Estimates, from a fitted model

Typical value at room temperature, ML-estimated band gap of AsITe: 1.45 electronvolts

Typical value at room temperature, ML-estimated band gap of Cs2Zn3Te4: 2.75 electronvolts

Typical value at room temperature, ML-estimated band gap of WSe1.5S0.5: 1.48 electronvolts

Typical value at room temperature, ML-estimated band gap of CdSiAg₂Mo₂S₈: 1.70 electronvolts

Typical value at room temperature, ML-estimated band gap of Rb₂Al₂Sn₅Te₆S₅: 0.96 electronvolts

Typical value at room temperature, ML-estimated band gap of K₂MgTe₂: 3.28 electronvolts

Typical value at room temperature, ML-estimated band gap of Tb₂Te₄MoO₁₄: 4.42 electronvolts

Typical value at room temperature, ML-estimated band gap of Yb₂NiMnO₆: 2.52 electronvolts

Typical value at room temperature, ML-estimated band gap of YSbTeO₆: 4.06 electronvolts

Typical value at room temperature, ML-estimated band gap of RuSe₁.₇S₀.₃: 1.00 electronvolts

Typical value at room temperature, ML-estimated band gap of KCe₂CuTe₄: 1.43 electronvolts

Typical value at room temperature, ML-estimated band gap of Cd1.92Hg0.08GaAgS4: 2.10 electronvolts